Surrogate-model predictions

rhombohedral NaInSe$_{2}$(10-14)/spinel Mg$_{2}$GeO$_{4}$(110) interface by estimated r²SCAN+rVV10 -> work of separation 1.09 J/m²
P63/mmc Ti2InN(0001) on I-4 ZnAl2Se4(100) by estimated r²SCAN+rVV10 (remark: this method failed a lab check: work of separation) -> work of separation 2.13 J/m²
cubic HoTl(110)/rhombohedral LaCuO$_{3}$(10-14) interface by estimated r²SCAN+rVV10 -> work of separation 4.46 J/m²
orthorhombic TiSi(210)/fcc Co(100) interface by estimated r²SCAN+rVV10 -> work of separation 4.56 J/m²
tetragonal V$_{5}$Si$_{3}$(101)/tetragonal Ti$_{5}$Se$_{4}$(100) interface by estimated r²SCAN+rVV10 -> work of separation 2.04 J/m²
cubic LaZn(100)/tetragonal Zr$_{2}$Si(101) interface by estimated r²SCAN+rVV10 -> work of separation 2.75 J/m²
B20 PdGa(100)/tetragonal HfO$_{2}$(001) interface by estimated r²SCAN+rVV10 (remark: this method failed a lab check: work of separation) -> work of separation 1.02 J/m²
Tl(0001) bonded to YOF(0001) by estimated r²SCAN+rVV10 (remark: this method failed a lab check: a work of adhesion's change between two substrates) -> work of separation 0.37 J/m²
trigonal La$_{2}$O$_{2}$S(0001)/rhombohedral KLaTe$_{2}$(10-14) interface by estimated r²SCAN+rVV10 -> work of separation 0.57 J/m²
A15 Nb$_{3}$Te(100)/cubic LuMg(100) interface by estimated r²SCAN+rVV10 -> work of separation 3.22 J/m²
tetragonal TaO$_{2}$(110)/fcc Cu(111) interface by estimated r²SCAN+rVV10 -> work of separation 1.49 J/m²
cubic LaH$_{2}$(111)/CsCl-type TbZn(110) interface by estimated r²SCAN+rVV10 -> work of separation 1.64 J/m²